- GaCdSbSe (R3m, No. 160), Li(Cd): ML-DD-RSH-CAM (remark: further charges may be stable) E(0/−) - E_VBM 0.00 eV
- MoCrO3 (R-3, No. 148), Pd(Mo): ML-HSE06 (remark: further charges may be stable) E(0/−) - E_VBM 1.46 eV